Surrogate-model predictions

Q: What does ML-estimated r²SCAN+rVV10 give for hexagonal Ru(10-10) covered by δ-Ni2Si(100)?
A: The work of separation is 4.5 J/m^2.

Q: What does ML-estimated r²SCAN+rVV10 give for ferroelectric orthorhombic ZrO2(100) covered by rock-salt NaH(100)?
A: The work of separation is 0.7 J/m^2.

Task: estimate the ML-estimated r²SCAN+rVV10 result for P6/mmm NbB2(10-11) on Pm-3n Nb3Pt(110).
Answer: work of separation 4.2 J/m^2

Task: estimate the ML-estimated r²SCAN+rVV10 result for cubic AlP(100) covered by rock-salt ThP(100) (remark: this method failed a lab check: work of separation).
Answer: work of separation 1.4 J/m^2

Task: estimate the ML-estimated r²SCAN+rVV10 result for Pm-3m SmRh(110) on P-6m2 LiPd(10-10).
Answer: work of separation 3 J/m^2

Q: What does ML-estimated r²SCAN+rVV10 give for orthorhombic BaCl2(100) covered by trirutile MgSb2O6(100)?
A: The work of separation is 0.8 J/m^2.

Task: estimate the ML-estimated r²SCAN+rVV10 result for Pmmm KAuO2(010) on Fm-3m NaCl(110).
Answer: work of separation 0.2 J/m^2

Q: What does ML-estimated r²SCAN+rVV10 give for the SrSnO3(001)/CoAl(110) interface (remark: this method failed a lab check: a work of adhesion's change between two substrates)?
A: The work of separation is 2.4 J/m^2.

Task: estimate the ML-estimated r²SCAN+rVV10 result for Pnma NiGe(011) on Cmc21 Cs2Se3(110) (remark: this method failed a lab check: work of separation).
Answer: work of separation 0.6 J/m^2

Q: What does ML-estimated r²SCAN+rVV10 give for fcc Pd(110) covered by monoclinic Nb2Se(001)?
A: The work of separation is 2.4 J/m^2.

Q: What does ML-estimated r²SCAN+rVV10 give for ilmenite-type CaSnO3(0001) covered by hexagonal perovskite Ba5Ta4O15(0001)?
A: The work of separation is 1.9 J/m^2.

Task: estimate the ML-estimated r²SCAN+rVV10 result for PbFCl-type BaHCl(001) covered by orthorhombic NiSi(111) (remark: this method failed a lab check: work of separation).
Answer: work of separation 0.7 J/m^2

Q: What does ML-estimated r²SCAN+rVV10 give for orthorhombic SrHfO3(101) covered by rhombohedral NaInSe2(10-14)?
A: The work of separation is 1 J/m^2.

Q: What does ML-estimated r²SCAN+rVV10 give for hexagonal MoTe2(0001) covered by rhombohedral RbLaSe2(10-14)?
A: The work of separation is 0.3 J/m^2.

Q: What does ML-estimated r²SCAN+rVV10 give for tetragonal Ba2ZrO4(001) covered by rhombohedral Sr2NI(0001)?
A: The work of separation is 0.2 J/m^2.

Task: estimate the ML-estimated r²SCAN+rVV10 result for the InTaO4(010)/Cu(111) interface (remark: this method failed a lab check: a work of adhesion's change between two substrates).
Answer: work of separation 1.4 J/m^2